Surrogate-model predictions

surrogate r2SCAN+rVV10 run on orthorhombic LaBO3 (011)/trigonal GeO2 (10-10) finished: work of separation (WoS) = 1.8 J/m^2
surrogate r2SCAN+rVV10 run on orthorhombic ZrSi (010)/tetragonal Ti2N (110) finished: work of separation (WoS) = 3.2 J/m^2